Within ML-r2SCAN, Cs2SrTaO3N (space group Pc) is found to have an electronic permittivity by r2SCAN of 3.46.

CuIrCl2F4 (space group P1) was studied in ML-HSE06, where its electronic permittivity equals 3.60.